melt-quenched amorphous Ga7Ge37Te25Se31 (at.%) by an ML model of a learned potential → density (d) 5.0 g/cm3
melt-quenched amorphous (SiO2)0.883(Y2O3)0.117 by an ML model of a learned potential → density (d) 2.8 g/cm3
melt-quenched amorphous Ge27As11Se62 (at.%) by an ML model of a learned potential → density (d) 4.1 g/cm3
melt-quenched amorphous (Sc2O3)0.586(Al2O3)0.138(SiO2)0.276 by an ML model of a learned potential → density (d) 3.5 g/cm3
amorphous Si46Y35Sc19 oxynitride with 25% N by an ML model of a learned potential → density (d) 3.9 g/cm3
amorphous Si49Al41La10 oxynitride with 39% N by an ML model of a learned potential → density (d) 3.3 g/cm3
melt-quenched amorphous Si0.58Ta0.33Al0.09O1.649N0.314 by an ML model of a learned potential → density (d) 4.1 g/cm3
melt-quenched amorphous Si0.7Ta0.23Al0.07O1.128N0.635 by an ML model of a learned potential → density (d) 4.0 g/cm3
amorphous As97Sr3 oxynitride with 35% N by an ML model of a learned potential → density (d) 4.0 g/cm3
melt-quenched amorphous (SiO2)0.63(TiO2)0.283(Bi2O3)0.087 by an ML model of a learned potential → density (d) 3.3 g/cm3
melt-quenched amorphous Ge15Si18Sb13S54 (at.%) by an ML model of a learned potential → density (d) 2.7 g/cm3
amorphous As57S7Si4Te32 by an ML model of a learned potential → density (d) 4.8 g/cm3
melt-quenched amorphous Ge41Si15As12Se32 (at.%) by an ML model of a learned potential → density (d) 4.3 g/cm3
melt-quenched amorphous Al23Ge4As20Te32Se21 (at.%) by an ML model of a learned potential → density (d) 4.6 g/cm3
melt-quenched amorphous Ge48Te52 (at.%) by an ML model of a learned potential → density (d) 5.4 g/cm3
amorphous Ge34Sb21Se20Te25 by an ML model of a learned potential → density (d) 5.3 g/cm3
melt-quenched amorphous (Al2O3)0.517(Ta2O5)0.207(SiO2)0.276 by an ML model of a learned potential → density (d) 4.2 g/cm3
amorphous Si46Y33Al16Ti5 oxide by an ML model of a learned potential → density (d) 3.4 g/cm3
amorphous Si70Y30 oxynitride with 5% N by an ML model of a learned potential → density (d) 3.2 g/cm3
melt-quenched amorphous Si13Sb22Se59S6 (at.%) by an ML model of a learned potential → density (d) 4.2 g/cm3
melt-quenched amorphous Ge27Si12Te61 (at.%) by an ML model of a learned potential → density (d) 4.9 g/cm3
amorphous Ga12Sb16Te72 by an ML model of a learned potential → density (d) 5.8 g/cm3
melt-quenched amorphous (La2O3)0.564(Al2O3)0.145(SiO2)0.291 by an ML model of a learned potential → density (d) 5.2 g/cm3
amorphous Al59Si41 oxynitride with 35% N by an ML model of a learned potential → density (d) 2.8 g/cm3